- Ga3Ir(210) surface (Pm-3n, No. 223): ML-r2SCAN+rVV10 WF 4.43 eV
- Hf2TiSi6MoSe2 (P-3m1), (01-11) surface: ML-r2SCAN WF 4.54 eV